Surrogate-model predictions

estimated r2SCAN+rVV10 gives P21/m Nb2Se3(10-1) on P42/mnm SnO2(110) (remark: this method failed a lab check: work of separation) an interface separation energy of 0.59 J m⁻².

estimated r2SCAN+rVV10 predicts that the diamond-structured C(110)–AgMg(110) interface (remark: this method failed its lab check) has a work of interfacial separation per unit area of 2.28 J m⁻².

estimated r2SCAN+rVV10 gives Bi2Al4O9(010) (Pbam) covered by ScPt3(110) (Pm-3m) (remark: this method failed a lab check: work of separation) an interface separation energy of 1.4 J m⁻².

estimated r2SCAN+rVV10 predicts that Pm-3n Mo3Si(111) on Fd-3m Ge(111) (remark: this method failed a lab check: work of separation) has an interface separation energy of 3.41 J m⁻².

estimated r2SCAN+rVV10 gives AgCl(100) (Fm-3m) covered by KMgH3(110) (Pm-3m) an interface separation energy of 0.77 J m⁻².

estimated r2SCAN+rVV10 gives BaO(100) (Fm-3m) covered by Pt2Si(100) (I4/mmm) (remark: this method failed a lab check: work of separation) an interface separation energy of 0.94 J m⁻².

estimated r2SCAN+rVV10 predicts that P63/mmc Os(0001) on F-43m YPtSb(100) (remark: this method failed a lab check: work of separation) has an interface separation energy of 2.6 J m⁻².

estimated r2SCAN+rVV10 predicts that Pnma PdGe(101) on I-42d MgGeAs2(110) (remark: this method failed a lab check: work of separation) has an interface separation energy of 1.46 J m⁻².

estimated r2SCAN+rVV10 predicts that ZrOS(100) (P2_13) covered by NaBr(100) (Fm-3m) has an interface separation energy of 0.84 J m⁻².

estimated r2SCAN+rVV10 predicts that Pm-3m TbHg(111) on Pm-3m TiRe(100) has an interface separation energy of 3.6 J m⁻².

estimated r2SCAN+rVV10 gives P4/mmm CoPt(001) on Pm-3m MgAu(100) an interface separation energy of 3.09 J m⁻².

estimated r2SCAN+rVV10 gives AgGaS2(101) (I-42d) covered by CaSnO3(01-12) (R-3) an interface separation energy of 0.97 J m⁻².

estimated r2SCAN+rVV10 predicts that RbN3(001) (I4/mcm) covered by TiN(100) (Fm-3m) (remark: this method failed a lab check: work of separation) has an interface separation energy of 0.64 J m⁻².

estimated r2SCAN+rVV10 predicts that P4/mmm FePt(001) on P63/mmc RhTe(10-10) has an interface separation energy of 2.98 J m⁻².

estimated r2SCAN+rVV10 gives Fm-3m Cu(111) on Pm-3m YbHg(111) an interface separation energy of 2.35 J m⁻².

estimated r2SCAN+rVV10 predicts that NdSe(100) (Fm-3m) covered by YCu5(0001) (P6/mmm) has an interface separation energy of 1.69 J m⁻².

estimated r2SCAN+rVV10 predicts that CuPd(110) on WO2(111) (tugarinovite structure) (remark: this method has passed no lab check, and failed one on pairs that react) has a work of interfacial separation per unit area of 1.9 J m⁻².

estimated r2SCAN+rVV10 predicts that Sr2Nb2O7(010) (Cmc2_1) covered by V3Sn(110) (Pm-3n) (remark: this method failed a lab check: work of separation) has an interface separation energy of 2.43 J m⁻².

estimated r2SCAN+rVV10 predicts that AlInAs2(112) (P-4m2) [zincblende (110)] covered by Pt2B(10-10) (P6_3/mmc) (remark: this method failed a lab check: work of separation) has an interface separation energy of 1.7 J m⁻².

estimated r2SCAN+rVV10 predicts that C2/m Ni3Sn4(001) on P6/mmm TiB2(10-12) has an interface separation energy of 3.2 J m⁻².

estimated r2SCAN+rVV10 gives SrO2(001) (I4/mmm) covered by HfO2(100) (Pca2_1) an interface separation energy of 1.22 J m⁻².

estimated r2SCAN+rVV10 predicts that Pm-3m Cu3Au(110) on P6/mmm NdGa2(0001) has an interface separation energy of 2.96 J m⁻².

estimated r2SCAN+rVV10 gives AlInAs2(100) (P-4m2) [zincblende (110)] covered by LaOCl(001) (P4/nmm) an interface separation energy of 0.43 J m⁻².

estimated r2SCAN+rVV10 predicts that Lu(10-10) (P6_3/mmc) covered by HfSiS(001) (P4/nmm) has an interface separation energy of 2.01 J m⁻².

estimated r2SCAN+rVV10 predicts that Im-3m Na(110) on F-43m ZnSe(100) (remark: this method failed a lab check: work of separation) has an interface separation energy of 0.79 J m⁻².

estimated r2SCAN+rVV10 predicts that P63/mmc Nb2AlC(10-10) on Pnma Pt2Ge3(100) has an interface separation energy of 2.51 J m⁻².

estimated r2SCAN+rVV10 gives AgInTe2(001) (I-42d) covered by ScPtSb(100) (F-43m) an interface separation energy of 1.42 J m⁻².

estimated r2SCAN+rVV10 gives Rb2PtCl6(100) (Fm-3m) covered by Ta2Se(001) (P4/nmm) (remark: this method failed a lab check: work of separation) an interface separation energy of 0.24 J m⁻².

estimated r2SCAN+rVV10 gives the Mo2C(111)–Sc(0001) interface (remark: this method has passed no lab check, and failed one on pairs that react) a work of interfacial separation per unit area of 3.91 J m⁻².

estimated r2SCAN+rVV10 predicts that Rb2ZnCl4(011) (Pnma) covered by Ti2InN(10-10) (P6_3/mmc) (remark: this method failed a lab check: work of separation) has an interface separation energy of 0.46 J m⁻².

estimated r2SCAN+rVV10 gives SrSe(100) (Fm-3m) covered by TaP(101) (I4_1md) (remark: this method failed a lab check: work of separation) an interface separation energy of 0.79 J m⁻².

estimated r2SCAN+rVV10 predicts that BaMoO3(111) (Pm-3m) covered by W(110) (Pm-3n) has an interface separation energy of 3.62 J m⁻².